Estimated by a model fitted to DFT

Formula	Method	Remark	Work of separation [J/m²]
Cmc21 Ge2ON2(110) on R-3m B6O(01-12)	estimated r2SCAN+rVV10	-	3.52
monoclinic MoO₂ (100) on top of TlF (100)	estimated r2SCAN+rVV10	this method failed a lab check: work of separation	0.52
TaON (100) on top of Y₂Ti₂O₇ (100)	estimated r2SCAN+rVV10	-	1.88
RuO₂ (110) on top of Ti₅Te₄ (100)	estimated r2SCAN+rVV10	-	1.03
MoP₂ (010) on top of Mg (10-10)	estimated r2SCAN+rVV10	-	2.29
Pm-3m CoGa(110) on P63/mmc Re(10-11)	estimated r2SCAN+rVV10	-	4.62
CuInO₂ (01-12) on top of CuScS₂ (11-20)	estimated r2SCAN+rVV10	-	1.1
TiTe₂ (0001) on top of CoGa₃ (100)	estimated r2SCAN+rVV10	-	0.82
Hf (10-11) on top of Ta₂AlC (0001)	estimated r2SCAN+rVV10	-	4.59
Fm-3m HfC(100) on Ibam Ba2ZnSb2(010)	estimated r2SCAN+rVV10	this method failed a lab check: work of separation	0.81
Ca (001)/LiF (001) (rock salt structure) interface	estimated r2SCAN+rVV10	this method failed a lab check: a work of adhesion's change between two substrates	0.28
P42/mnm SnO2(100) on P213 ZrOS(110)	estimated r2SCAN+rVV10	-	0.95
IrO₂ (101) on top of Ti₂N (111)	estimated r2SCAN+rVV10	-	5.55
Al (001)/TiSi₂ (010) (C49 structure) interface	estimated r2SCAN+rVV10	this method has passed no lab check, and failed one on pairs that react	2.66
Pt₃Si (11-1) on top of SnNb₂O₆ (100)	estimated r2SCAN+rVV10	this method failed a lab check: work of separation	1.25
P6/mmm TaB2(10-12) on R-3m BaGeF6(10-10)	estimated r2SCAN+rVV10	this method failed a lab check: work of separation	0.9
Fm-3m Ag(100) on P6/mmm YCu5(10-10)	estimated r2SCAN+rVV10	-	2.28
ZrMo₂ (111) on top of V₆Si₅ (110)	estimated r2SCAN+rVV10	-	5.11
R32 Ni3S2(01-12) on Cmc21 MoP2(111)	estimated r2SCAN+rVV10	-	2.61
Sn (101) on top of SrZnO₂ (100)	estimated r2SCAN+rVV10	this method failed a lab check: work of separation	0.75
Th (100) on top of KErS₂ (10-14)	estimated r2SCAN+rVV10	this method failed a lab check: work of separation	1.16
Pd₃Sn (111) on top of tetragonal MoO₂ (101)	estimated r2SCAN+rVV10	-	1.9
Y(0001) on Ti-ended Ti3SiC2(0001) (312 MAX structure)	estimated r2SCAN+rVV10	this method has passed no lab check, and failed one on pairs that react	3.04
Cr₅B₃ (001) on top of fcc Co (100)	estimated r2SCAN+rVV10	-	6.31
I4/mcm BaTe2(100) on R-3m Ba2PCl(10-14)	estimated r2SCAN+rVV10	-	0.71
VB₂ (10-12) on top of VH₂ (111)	estimated r2SCAN+rVV10	-	3.24
CaF₂ (110) on top of LaGaO₃ (001)	estimated r2SCAN+rVV10	-	1.17
Ta₃B₂ (100) on top of Ni₃P (110)	estimated r2SCAN+rVV10	-	4.08
MgB₄ (100) on top of Ag₅SbS₄ (110)	estimated r2SCAN+rVV10	-	0.83
K₂SnCl₆ (100) on top of SrCaSn (100)	estimated r2SCAN+rVV10	-	1.1
LaScO₃ (100) on top of Rb₂S (110)	estimated r2SCAN+rVV10	-	0.9
P63/mcm Hf5Ge3(10-10) on P6/mmm ThNi2(10-11)	estimated r2SCAN+rVV10	-	3.5